Approximate values from a learned model

[ML-r²SCAN] Y5Ir4Sc [P4/mmm, #123]: spin-orbit-corrected formation energy per atom = -0.7 eV/atom
[ML-r2SCAN+rVV10] Cs2CeI4Br2 [C2/m, #12]: spin-orbit-corrected formation energy per atom = -1.7 eV/atom
[ML-r²SCAN] Ca3Al2Ag2Bi5Au22 [Imm2, #44]: spin-orbit-corrected formation energy per atom = -0.3 eV/atom
[ML-r²SCAN] Ta2Mo5IrB2 [P4/mbm]: spin-orbit-corrected formation energy per atom = -0.4 eV/atom
[ML-r²SCAN] MgIn2Sn8 [C2/m]: spin-orbit-corrected formation energy per atom = 0.1 eV/atom
[ML-r²SCAN] Mo2TiN2 [Pmmn, #59]: spin-orbit-corrected formation energy per atom = -0.9 eV/atom
[ML-r²SCAN] HfTiCo2Ir2Si2 [P-4m2, #115]: spin-orbit-corrected formation energy per atom = -0.8 eV/atom
[ML-r2SCAN+rVV10] Ca9Be3As3P5 [C2/c, #15]: spin-orbit-corrected formation energy per atom = -1.2 eV/atom
[ML-r²SCAN] Cu4Ta2O9 [P-3c1, #165]: spin-orbit-corrected formation energy per atom = -1.8 eV/atom
[ML-r²SCAN] MgAg14Pd [P-4m2, #115]: spin-orbit-corrected formation energy per atom = -0.1 eV/atom
[ML-r²SCAN] CaNiSb4 [R3m, #160]: spin-orbit-corrected formation energy per atom = -0.3 eV/atom
[ML-r²SCAN] Ca2La2Sn3N2 [I-4m2, #119]: spin-orbit-corrected formation energy per atom = -1.0 eV/atom
[ML-r2SCAN+rVV10] Ir2O2BrCl [P4mm]: spin-orbit-corrected formation energy per atom = -0.6 eV/atom
[ML-r2SCAN+rVV10] KTmTe2 [R-3m]: spin-orbit-corrected formation energy per atom = -1.6 eV/atom
[ML-r²SCAN] CsMgInF6 [Imma, #74]: spin-orbit-corrected formation energy per atom = -3.2 eV/atom
[ML-r²SCAN] Zr3Ir4Rh8 [P-1, #2]: spin-orbit-corrected formation energy per atom = -0.6 eV/atom
[ML-r²SCAN] Y3Mg7TaNiAu [P2, #3]: spin-orbit-corrected formation energy per atom = -0.2 eV/atom
[ML-r²SCAN] La6TaCoSn2 [I4mm, #107]: spin-orbit-corrected formation energy per atom = -0.4 eV/atom
[ML-r2SCAN+rVV10] Fr2Rb6ThSn3S12 [Pm, #6]: spin-orbit-corrected formation energy per atom = -1.3 eV/atom
[ML-r²SCAN] BiGeTeSe6 [P-31c, #163]: spin-orbit-corrected formation energy per atom = -0.1 eV/atom
[ML-r²SCAN] Ni12Sn3O [P4/mmm]: spin-orbit-corrected formation energy per atom = -0.2 eV/atom
[ML-r²SCAN] PaPt2Sn [P21/m, #11]: spin-orbit-corrected formation energy per atom = -0.9 eV/atom
[ML-r²SCAN] Hf4SnN2 [Cmcm]: spin-orbit-corrected formation energy per atom = -1.2 eV/atom
[ML-r²SCAN] CePtZn [P-62m, #189]: spin-orbit-corrected formation energy per atom = -0.9 eV/atom